# Neural-network predictions for known or invented materials (not calculations)

UZnRa2O6 [Fm-3m, no. 225], V_O migration, ion charge: -2, path: the easiest | ML-HSE06 on a learned potential's paths | migration barrier: 0.63 eV
CrAg4 [Im-3m], (310) surface | ML-r2SCAN | work function: 4.16 eV
a-Se53Ge30Ta17 | ML-r2SCAN+rVV10 (remark: a learned potential made the glass) | density: 5.85 g/cm³
NbP(001) contact on NaCl(110) | ML-r2SCAN+rVV10 with HSE06 band edges (remark: this method failed a lab check) | electron barrier: 1.23 eV
hexagonal La(0001) on top of SrSe(100) | ML-r2SCAN+rVV10 (remark: this method failed a lab check) | work of separation: 0.76 J/m²
BiVO4 [I41/a], Cl on O's site | ML-r2SCAN with HSE06 band edges (remark: further charges may be stable) | transition level above valence band (+1/0): 2.13 eV
Dy(10-10) on top of Zr2Si(001) | ML-r2SCAN+rVV10 (remark: this method failed a lab check) | work of separation: 2.97 J/m²
interface of InAlP (68.75% In) with InGaAs (12.5% In), strained to GaAs (001) | ML-HSE06 with spin–orbit coupling (remark: this method failed a lab check) | electron barrier from the first layer into the second: -0.44 eV
Ti6Fe6Ca11O32 [R32, no. 155] | ML-HSE06 | estimated band gap: 3.29 eV
Fd-3m TiW(110) [bcc (110)] on I-42d ZnSnSb2(110) | ML-r2SCAN+rVV10 (remark: this method failed a lab check) | work of separation: 2.56 J/m²
Mn8Sn5 [Pnma] | ML-r2SCAN | estimated band gap: 0.00 eV
ReMo3Sc17O36 [P-31m, no. 162] | ML-HSE06 | estimated band gap: 1.41 eV
NiNb (110) surface [Pm-3m, no. 221] | ML-r2SCAN | work function: 4.22 eV
a-Al2O3/LuIn interface | ML-r2SCAN (remark: a learned potential made the glass) | unrelaxed work of separation: 2.55 J/m²
TeSe2 [R-3m, no. 166], nitrogen replacing selenium | ML-r2SCAN+rVV10 with HSE06 band edges (remark: further charges may be stable) | transition level above valence band (+1/0): 0.03 eV
InSr7 [Pnma, no. 62] | ML-r2SCAN | estimated band gap: 0.00 eV
Sr11Si4O19 [Cm, no. 8] | ML-r2SCAN | estimated band gap: 4.25 eV
Tl in Cu at 900 K | ML-r2SCAN | free energy of segregation to grain boundaries: -0.72 eV
Zr18ZnBi6O46 [Imm2] | ML-r2SCAN | bulk modulus: 155 GPa
a-Ge54Sb25S21 | ML-r2SCAN+rVV10 (remark: a learned potential made the glass) | Young's modulus: 49.7 GPa
Au2Pd2Zr [C2/m, no. 12] | ML-r2SCAN | bulk modulus: 172 GPa
a-Al2O3-Sc2O3-Ta2O5 (molar ratio 54:29:17) | ML-r2SCAN (remark: a learned potential made the glass) | formation energy: -3.23 eV/atom
SmLiO2 [P63/mmc, no. 194] | ML-r2SCAN | mean lattice thermal conductivity with one isotope of each element at 300 K by the Boltzmann equation in r2SCAN: 5.8 W/(m K)
a-ZnO-Al2O3-SnO2-B2O3 (molar ratio 68.6:11:15.1:5.2) | ML-r2SCAN+rVV10 (remark: a learned potential made the glass) | density: 5.02 g/cm³
Ag(100) contact on LaYO3(110), lattice match 3 | ML-r2SCAN+rVV10 with HSE06 band edges (remark: this method failed a lab check) | electron barrier: 3.48 eV
BaK6Se2O8F6 (001) surface [P-1, no. 2] | ML-r2SCAN | ionization energy: 5.27 eV
Pd6Mn4TiZr3N2 (100) surface [P4/mmm, no. 123] | ML-r2SCAN | work function: 4.01 eV
CaAl2 in contact with ZnS(001) | ML-r2SCAN | interface energy: -0.87 J/m²
Zn4MgSe5 [I-4m2, no. 119] | ML-HSE06 | electronic permittivity: 5.64
CeHo7Ni9Ge9 [R3m] | ML-r2SCAN | formation energy: -0.80 eV/atom
a-Al2O3/crystalline AlTa interface | ML-r2SCAN (remark: a learned potential made the glass; this method failed a lab check) | effective work function: 3.83 eV
Ba2ScInSe5 [Cmc21], at 300 K | ML-r2SCAN+rVV10 | isotopically pure lattice thermal conductivity: 1.66 W/(m K)